Calculated results with some random noise added

approximate HSE run on zinc-blende AlAs (F-43m), Be on Al's site next to C on As's site (remark: Be_Al–C_As(0) may not be converged) finished: association energy (> 0 is attractive) for Fermi level at the valence band maximum = -0.62 eV
approximate r²SCAN run on rhombohedral yttrium oxide fluoride (R-3m, rhombohedral), H diffusing interstitially, -1 charge state finished: migration barrier for 3D percolation = 1.16 eV